Within ML-DFT-r2SCAN, orthorhombic GeP2Ru (space group Pmc2_1, No. 26) is found to have an elastic constant C44 of 97 GPa.
Within ML-r2SCAN+U+rVV10 and HSE06, orthorhombic O9Re2Ti (space group Cmc2_1, No. 36) is found to have a sum of infrared (IR) band intensities of 12352 km/mol.
rhombohedral GaNbO6PbSr (space group R3, No. 146) was studied in ML-DFT-HSE06, where its estimated minimum direct energy gap equals 4.4 eV.
Within ML-DFT-r2SCAN, orthorhombic B6Ti4Zn (space group Cmmm, No. 65) is found to have a modulus of elasticity of 447 GPa.
Within ML-DFT-r2SCAN, the (10-12) surface of ZrCrP (space group P63/mmc) is found to have an isotropic part of the surface stress tensor (positive for tension) of 0.9 N/m.
Within ML-r2SCAN+U shifted to the HSE06 gap, monoclinic F5MgNi (space group C2/c, No. 15) is found to have an ideal PCE at 0.5 μm absorber thickness (direct transitions only) of 0 %.
trigonal Cl6CsLiPa (space group P-31c, No. 163) was studied in ML-DFT-HSE06, where its estimated minimum direct energy gap equals 3.3 eV.
Within ML-r2SCAN+rVV10 and r2SCAN, tetragonal BiCa2SbSeSr2 (space group I4mm, No. 107) is found to have an absolute value of the hydrostatic piezoelectric modulus dh of 0.3 pC/N.